Machine-learning estimates for materials that may not exist (not first-principles results):

Calculations on a film of hexagonal copper(II) sulfide (0001) on cubic Cu₃Au(100), fit 2 with ML-r2SCAN+rVV10 (remark: this method failed a lab check) yield a work of separation per unit area of 2.17 J m⁻².